Approximate values from a learned model for materials that may not exist (not calculations)

With ML-r2SCAN+rVV10 with HSE06 band edges, we obtain for a film of TiAl(101) on NaF(001) an n-type SBH of 2.47 eV.
With ML-r2SCAN+rVV10 with HSE06 band edges, we obtain for a film of Pb(001) on LaInO3(010) an n-type SBH of 1.59 eV.
Calculations on a film of CuPd(110) on Li2O(110) with ML-r2SCAN+rVV10 with HSE06 band edges yield an n-type SBH of 3.97 eV.
Calculations on a film of Sc(0001) on CaZrO3(001) with ML-r2SCAN+rVV10 with HSE06 band edges yield an n-type SBH of 0.70 eV.
Calculations on Ni(001) on Sc2Si2O7(111) (thortveitite structure) with ML-r2SCAN+rVV10 with HSE06 band edges yield an n-type SBH of 2.20 eV.
With ML-r2SCAN+rVV10 with HSE06 band edges, we obtain for a film of Au(001) on Li3PO4(110) an n-type SBH of 5.23 eV.
With ML-r2SCAN+rVV10 with HSE06 band edges, we obtain for a film of Au(001) on ThO2(111) an n-type SBH of 3.19 eV.
With ML-r2SCAN+rVV10 with HSE06 band edges, we obtain for a film of Zn(0001) on SrF2(111) an n-type SBH of 3.39 eV.